SrYMn₈C₃N₇ (space group No. 10) was studied in ML-PBEsol, where its predicted band gap Eg equals 0.0 eV.
Within ML-r²SCAN+U+rVV10 and HSE06, Fe2PSO8 (space group P4/mmm) is found to have a high-frequency relative permittivity of 3.5.
Within ML-r²SCAN+rVV10, amorphous Hf72Co28 oxide (remark: a learned potential made the glass) is found to have a volumetric mass density of 8.8 g/cm³.
Within ML-HSE06 on a learned potential's paths, interstitial hydrogen (Hᵢ) diffusion in calcium sulfhydrate (Ca(SH)₂) (space group No. 58) (ion charge: 1, path: the easiest) is found to have an Em of 0.3 eV.
the SnO₂(110)/TiAl(101) interface was studied in ML-r²SCAN+rVV10 with HSE06 band edges, where its n-SBH equals -0.5 eV.
La24GaIn7O48 (space group Cm) was studied in ML-HSE06, where its predicted band gap Eg equals 4.2 eV.
Within ML-r²SCAN, MgSc₂Co₂P₂ (magnesium scandium cobalt phosphide) (space group No. 143) is found to have a formation energy of -0.9 eV per atom.
Within ML-r²SCAN+U, CuNi4O5 (space group P-1) is found to have a hole effective mass of 2.6 m0.
Within ML-r²SCAN0, Na3LaNb9Ir2O30 (space group P-31m) is found to have a static dielectric constant of 42.
Within ML-optB86b-vdW, the Ir-Pt-Sn compound IrPtSn₂ (space group No. 164) is found to have a predicted band gap Eg of 0.0 eV.
Within ML-HSE06, Ca₂TaWO₆ (calcium tantalum tungsten oxide) (space group No. 11) is found to have a high-frequency relative permittivity of 5.6.
Within ML-r²SCAN, the Hf-Mg-Rh compound Hf₄Mg₅Rh₃ (space group No. 215) is found to have a formation energy of -0.4 eV per atom.
Within ML-r²SCAN, Ba₄Sr₂ZnGaIr (space group No. 99) is found to have an intrinsic resistivity at 300 K of 61 uOhm cm.
Within ML-r²SCAN, ZrPtSn (space group F-43m) (remark: without LO-TO splitting) is found to have a maximum zone-center phonon frequency (no LO-TO splitting) of 194 cm⁻¹.
Within ML-r²SCAN with HSE06 band edges, Ti3Pd5 on ZnO(000-1) (remark: this method failed a lab check) is found to have an n-SBH of 0.2 eV.
Within ML-r²SCAN, SrGeV₂O₈ (space group No. 1) is found to have a high-frequency relative permittivity of 3.7.